Machine-learning estimates, not calculations

1. zinc-blende GaAs in F-43m, Fe on Ga's site next to a vacancy of Ga: ML-HSE06 hybrid DFT (remark: shallow levels aren't counted) ε(+/0) − Ev 0.07 eV
2. rhombohedral perovskite LaAlO₃, Mg(Al)–Zn(La) complex: estimated HSE06 hybrid DFT (remark: shallow levels aren't counted) ε(2+/+) − Ev 0.2 eV
3. monoclinic ZrO2 in P21/c, Cu on Zr's site next to Mg on Zr's site: ML-predicted HSE06 hybrid DFT (remark: shallow levels aren't counted) ε(-/3-) − Ev 1.82 eV
4. diamond cubic Si, Ag(Si)–S(Si) complex: ML-predicted HSE06 hybrid DFT (remark: shallow levels aren't counted) ε(0/-) − Ev 0.94 eV
5. B4 ZnO, pair made of Si substituting for Zn and interstitial vanadium: ML-estimated HSE06 hybrid DFT (remark: shallow levels aren't counted) ε(3+/+) − Ev 2.2 eV
6. A-type La₂O₃, C(La)–Zn(La) complex: ML-predicted HSE06 hybrid DFT (remark: shallow levels aren't counted) ε(3+/2+) − Ev 0.47 eV
7. C in Fd-3m, P(C)–Hᵢ complex: estimated HSE06 hybrid DFT (remark: shallow levels aren't counted) ε(2+/+) − Ev 0.53 eV
8. beta-Ga₂O₃, Va(Ga)–Liᵢ complex: surrogate HSE06 hybrid DFT (remark: shallow levels aren't counted) ε(-/2-) − Ev 1.71 eV